Calculated results with some random noise added

approximate HSE06 gives a complex of zinc substituting for silicon and an extra, interstitial oxygen atom in diamond cubic Si (space group Fd-3m) a (-1/-2) level measured from the valence band maximum of 0.65 eV.

approximate HSE06 gives C on N's site next to P on Si's site in Si2N2O (space group Cmc21) an energy gain upon C_N(-1) + P_Si(-1) → C_N–P_Si(-2) of -0.22 eV.

approximate HSE06 gives the Hf vacancy immediately neighbouring one P atom in place of a host Si atom in zircon-type HfSiO4 (remark: P_Si–v_Hf can rearrange into a lower defect) a fixed-charge binding energy for P_Si(+1) + v_Hf(-2) → P_Si–v_Hf(-1) of 0.74 eV.

approximate HSE06 predicts that a F atom occupying a N site next to F substituting for N in wurtzite GaN has a binding energy of the neutral pair of 1.34 eV.

approximate HSE06 predicts that Ga on Zn's site next to a vacancy of O in crystalline InGaZnO4, with Ga and Zn ordered in rows has a binding energy (positive if they attract) (between neutral defects) of 0.2 eV.

approximate HSE06 gives La on the Hf site paired with Nb at a Hf site in monoclinic HfO2 a binding energy (attraction positive) for La_Hf(-1) + Nb_Hf(+1) → La_Hf–Nb_Hf(0) of 0.67 eV.

approximate HSE06 predicts that the Ca_La-Ca_La complex in rhombohedral LaAlO3 (space group R-3c) has a binding energy of the pair in charge state -1 of 0.17 eV.

approximate r2SCAN gives substitutional N on the O sublattice diffusing with a O vacancy [+1] in θ-Al2O3 a migration barrier (along [0 1 0]) of 2.83 eV.

approximate HSE06 predicts that Si on the In sublattice with a single Al atom replacing In as its nearest neighbour in bixbyite In2O3 has a +2/+1 ionization level above the VBM of 0.63 eV.

approximate HSE06 gives Ga on Zn's site next to Si on Zn's site in B4 ZnO a binding energy (positive if they attract) (between neutral defects) of -1.26 eV.

approximate HSE06 gives the C_Si-O_N complex in β-Si3N4 (remark: the host may rearrange around O_N(0)) a binding energy of the 0 complex of 2.93 eV.

approximate HSE06 predicts that Sn occupying one Ga site in the first coordination shell of Fe on the Ga sublattice in β-Ga2O3 has an energy lowering upon pairing, Fe_Ga(-1) + Sn_Ga(+1) → Fe_Ga–Sn_Ga(0) of 0.51 eV.

approximate HSE06 gives the 1NN complex of Ge substituting for Al with substitutional Si on the Al site in wurtzite AlN (space group P63mc) a binding energy (positive if they attract) (Ge_Al(-1) + Si_Al(+1) → Ge_Al–Si_Al(0)) of 1.11 eV.

approximate HSE06 predicts that a nearest-neighbor pair of B substituting for Mg and substitutional Al on the Mg sublattice in MgO (space group Fm-3m) (remark: Al_Mg–B_Mg can rearrange into a lower defect) has a neutral binding energy of 0.67 eV.

approximate HSE06 predicts that a single W vacancy and one N atom in place of a host S atom on neighbouring sites in bulk 2H-WS2 (remark: N_S–v_W(-3) may not be converged) has an energy released by the reaction N_S(-1) + v_W(-2) → N_S–v_W(-3) of -0.95 eV.

approximate HSE06 gives a nearest-neighbor pair of Y on the Zr site and Mg replacing a Zr atom in monoclinic ZrO2 (remark: the host may rearrange around Mg_Zr(+1)) an energy released by the reaction Mg_Zr(+1) + Y_Zr(-1) → Mg_Zr–Y_Zr(0) of 1.19 eV.

approximate r2SCAN gives P_int in charge state +1 in SiGe (space group F-43m) (ordered zinc-blende) an energy barrier for diffusion (excluding formation) (in all three dimensions) of 0.63 eV.

approximate HSE06 gives B occupying one Ga site and Ga on the As sublattice side by side in zinc-blende GaAs (remark: B_Ga–Ga_As can rearrange into a lower defect) a transition level above valence band (0/-1) of 0.68 eV.

approximate HSE06 gives the Co interstitial carrying total charge +1 in 3C-SiC (unpaired electrons: 2) a migration enthalpy (in all three dimensions) of 3.03 eV.

approximate HSE06 predicts that a complex of an Al atom occupying a Zr site and C in place of one O atom in HfZrO4 (space group Pc) (an ordered alloy) has an energy lowering upon pairing, Al_Zr(-1) + C_O(-2) → Al_Zr–C_O(-3) of -0.16 eV.